rhombohedral RhGeTe$_3$ in R$\bar{3}$, Sb replacing Te (SbTe), in the growth limit that most favours this defect
functional: ML-r2SCAN+rVV10 with HSE06 band edges
remark: further charges may be stable
E$_{form}$ (E$_F$ at midgap): 0.88 eV

rhombohedral Y$_3$BiSe$_6$ in R$\bar{3}$, Mg replacing Y (MgY)
functional: an ML model of the study of a defect (r2SCAN, against HSE06's band edges)
remark: further charges may be stable
defect formation energy for a midgap Fermi level, minimized over the allowed atomic chemical potentials: 0.02 eV

SnC in P63mc, Sb on Sn's site
functional: an ML model of the study of a defect (r2SCAN, against HSE06's band edges)
remark: further charges may be stable
defect formation energy for a midgap Fermi level, minimized over the allowed atomic chemical potentials: 0.30 eV

Bi2O2(SO4) in C2/c, interstitial Cu
functional: an ML model of the study of a defect (r2SCAN, against HSE06's band edges)
remark: further charges may be stable
defect formation energy for a midgap Fermi level, minimized over the allowed atomic chemical potentials: 2.11 eV

trigonal Bi$_4$MnSe$_7$ in P$\bar{3}$m1, As interstitial (As$_{\mathrm{i}}$)
functional: an ML model of the study of a defect (r2SCAN+rVV10, against HSE06's band edges)
remark: further charges may be stable
defect formation energy for a midgap Fermi level, minimized over the allowed atomic chemical potentials: 0.59 eV

orthorhombic Hf$_2$N$_2$S in Immm, Mg replacing Hf (MgHf), in the growth limit that most favours this defect
functional: ML-r2SCAN with HSE06 band edges
remark: further charges may be stable
E$_{form}$ (E$_F$ at midgap): 1.51 eV

Bi8SnGe5O24 in I-4, interstitial Ge, in the growth that favours it most
functional: ML-r2SCAN with HSE06 band edges
remark: further charges may be stable
E$_{form}$ (E$_F$ at midgap): 2.57 eV

tetragonal tin(IV) oxide in P4$_2$/mnm, F replacing O (FO), in the growth limit that most favours this defect
functional: ML-r2SCAN with HSE06 band edges
remark: further charges may be stable
E$_{form}$ (E$_F$ at midgap): -1.10 eV